Surrogate-model predictions for known or invented materials:

With ML-DFT-r2SCAN, we obtain for Y21HfBi6Pt7Pb in Pm-3, #200 an estimated bandgap energy of 0.00 eV.
Calculations on NbPt2/AlN (10-10) with ML-DFT-r2SCAN yield an energy per unit interface area of 2.43 J m-2.
With ML-DFT (LDA), we obtain for Dy3Y3Mn23 in R3m a shear modulus of 55 GPa.
With ML-DFT-r2SCAN, we obtain for amorphous As63Y37 oxide (remark: a learned potential made the glass) a formation energy of -2.55 eV per atom.